Formula, Space group, Case, Functional, Result
SnTaO4, Pnna, (010) surface, ML-DFT-r2SCAN, surface energy 0.59 J/m²
Li₂NiMnTi₂O₈, C2/m, "O vacancy migration, ion charge: -2, path: the easiest", ML-r2SCAN+U on a learned potential's paths, migration barrier 0.92 eV